Learned estimates of DFT results for real and hypothetical materials (not calculations):

According to ML-r2SCAN+rVV10, the (0001) surface plane of ZnSe [No. 186] (from the bulk band edges) has a valence band maximum below the vacuum level of 6.14 eV. According to ML-HSE06, the (33-1) surface of BeGeSbP [Cc] (from the bulk band edges) has a valence band maximum below the vacuum level of 5.04 eV. At the ML-HSE06 level, the (111) surface plane of Gd₂Sc₃Ta₃B₄S₉O₁₂ [No. 8] (from the bulk band edges) shows a valence band maximum below the vacuum level of 6.52 eV. At the ML-HSE06 level, the (001) surface plane of ScIn₂₃Al₈P₃₂ [No. 111] (from the bulk band edges) shows a valence band maximum below the vacuum level of 5.22 eV. According to ML-r2SCAN, the (201) surface plane of Ag₆ClF₅ [No. 12] (from the bulk band edges) has a valence band maximum below the vacuum level of 6.19 eV. According to ML-HSE06, the (010) surface plane of ZnYb₂(SeO₃)₄ [No. 7] (from the bulk band edges) has a valence band maximum below the vacuum level of 8.08 eV. According to ML-r2SCAN, the (100) surface of C6H3KN8O9 [P-1] (from the bulk band edges) has a valence band maximum below the vacuum level of 6.98 eV. According to ML-r2SCAN+U, the (021) surface plane of BaSeO₃ [No. 62] (from the bulk band edges) has a valence band maximum below the vacuum level of 5.98 eV. According to ML-HSE06, the (111) surface plane of GeSe₂ [No. 43] (from the bulk band edges) has a valence band maximum below the vacuum level of 6.41 eV. According to ML-HSE06, the (100) surface of MnHf4(PO4)6 [Pmm2] (from the bulk band edges) has a valence band maximum below the vacuum level of 8.68 eV. At the ML-r2SCAN level, the (001) surface plane of RbNaTe [No. 129] (from the bulk band edges) shows a valence band maximum below the vacuum level of 3.31 eV. At the ML-r2SCAN level, the (001) surface plane of Cu₂Ge₃P₂Se₃O₁₁ [No. 121] (from the bulk band edges) shows a valence band maximum below the vacuum level of 5.55 eV. At the ML-HSE06 level, the (010) surface plane of BeSi₂O₅ [No. 37] (from the bulk band edges) shows a valence band maximum below the vacuum level of 9.75 eV. According to ML-HSE06, the (110) surface plane of Al₅SbP₈O₂₉ [No. 1] (from the bulk band edges) has a valence band maximum below the vacuum level of 8.20 eV. At the ML-r2SCAN level, the (31-2) surface of Ac4N2Se3 [C2/m] (from the bulk band edges) shows a valence band maximum below the vacuum level of 4.05 eV. According to ML-r2SCAN, the (201̄) surface plane of ScGa₂₄Al₇N₃₂ [No. 1] (from the bulk band edges) has a valence band maximum below the vacuum level of 6.02 eV.